Within ML-r2SCAN with hybrid band edges, amorphous NbYO4 on GaN (remark: a learned potential made the glass; this method failed a lab check) is found to have an electron barrier from GaN into NbYO4 of 1.08 eV.
TiRhPdSn (space group I-4m2) was studied in ML-r2SCAN, where its enthalpy of formation equals -0.67 eV/atom.